Estimated by a model fitted to DFT

formula & functional & remark & work of separation [J/m²] \\
\hline
palladium (111)/LaCuO3 (01-12) interface & estimated r2SCAN+rVV10 & - & 2.45 \\
rhodium silicide (100)/bismuth oxyfluoride (001) interface & estimated r2SCAN+rVV10 & this method failed a lab check: work of separation & 0.59 \\
Pm-3m NiAl(111) on R-3m Th3N4(01-15) & estimated r2SCAN+rVV10 & this method failed a lab check: work of separation & 2.15 \\
Pa-3 PdAs2(100) on R-3m KLaS2(10-14) & estimated r2SCAN+rVV10 & this method failed a lab check: work of separation & 0.65 \\
manganese arsenide (10-10)/BaPdS2 (110) interface & estimated r2SCAN+rVV10 & this method failed a lab check: work of separation & 0.64 \\
FeNi3 (110)/Zr3GeO8 (001) interface & estimated r2SCAN+rVV10 & this method failed a lab check: work of separation & 1.98 \\
Cd2GeAs4 (001)/strontium oxide (100) interface & estimated r2SCAN+rVV10 & - & 0.4 \\
Fm-3m YSb(100) on Fm-3m PbS(100) & estimated r2SCAN+rVV10 & this method failed a lab check: work of separation & 1.21 \\
chrome carbide (001)/copper(II) sulfide (0001) interface & estimated r2SCAN+rVV10 & - & 3.66 \\
IrGe4 (0001)/Co2MnSi (111) interface & estimated r2SCAN+rVV10 & - & 3.68 \\
silver (111)/lead selenide (110) interface & estimated r2SCAN+rVV10 & this method failed a lab check: work of separation & 0.96 \\
Mo3Al2C (100)/magnesium ditelluride (100) interface & estimated r2SCAN+rVV10 & this method failed a lab check: work of separation & 1.88 \\
molybdenum monocarbide (10-10)/CuAl (001) interface & estimated r2SCAN+rVV10 & - & 3.71 \\
thorium (111)/erbium arsenide (100) interface & estimated r2SCAN+rVV10 & - & 1.82 \\
SrPd5 (0001)/Hf2N2S (0001) interface & estimated r2SCAN+rVV10 & this method failed a lab check: work of separation & 2.21 \\
vanadium (110)/SrMg (111) interface & estimated r2SCAN+rVV10 & - & 2.28 \\
titanium aluminide (001)/hafnium carbide (100) interface & estimated r2SCAN+rVV10 & - & 3.44 \\
beryllium (0001) on zirconium carbide (110) (rock salt type) & estimated r2SCAN+rVV10 & this method has passed no lab check, and failed one on pairs that react & 3.93 \\
dimolybdenum nitride (001)/nickel monoboride (110) interface & estimated r2SCAN+rVV10 & - & 3.52 \\
titanium (0001) on yttrium fluoride (111) (β-YF3 type) & estimated r2SCAN+rVV10 & this method failed a lab check: a work of adhesion's change between two substrates & 1.34 \\
barium metaniobate (001)/hexagonal zinc sulfide (10-10) interface & estimated r2SCAN+rVV10 & - & 0.68 \\
titanium (0001)/nickel antimonide (10-10) interface & estimated r2SCAN+rVV10 & - & 3.17 \\
Cu3VS4 (100)/SrTiN2 (001) interface & estimated r2SCAN+rVV10 & - & 1.32 \\
vanadium dihydride (111)/V6C5 (0001) interface & estimated r2SCAN+rVV10 & - & 4.54 \\